Estimates for ideal, clean interfaces

Crystal	Functional	Remark	Work of separation [J/m²]
TaSb2(10-1) [C2/m] on LiO(10-10) [P63/mmc]	ML-r2SCAN+rVV10	this method failed a lab check: work of separation	0.5
TiGa3(112) [I4/mmm] on Li(110) [Im-3m]	ML-r2SCAN+rVV10	-	1.8
interface between CuZn(110) and orthorhombic perovskite-type LaInO3(001)	ML-r2SCAN+rVV10	this method failed a lab check: a work of adhesion's change between two substrates	1.4
Fm-3m Pd(110) on I4/mmm NbGa3(101)	ML-r2SCAN+rVV10	-	4.3